Learned estimates of DFT results for possibly hypothetical materials (not calculations).

two-layer AsI3 was studied in ML-r2SCAN+rVV10 (remark: this method failed a lab check), where its work of separation equals 0.209 J/m².

amorphous 35.1B2O3·47.3HfO2·17.6Y2O3 was studied in ML-r2SCAN+rVV10 (remark: a learned potential made the glass), where its elastic modulus equals 99 GPa.

Within ML-DFT-r2SCAN, tetragonal Nb3FeCo4B2 (P4/mbm, no. 127) is found to have an estimated electronic band gap of 0.00 eV.

Within ML-r2SCAN+rVV10, MgBe2S3 (Cmc21) (temperature: 300) is found to have a mean κ_lat at 300 K with no phonon–isotope scattering (r2SCAN phonon BTE) of 25.3 W m⁻¹ K⁻¹.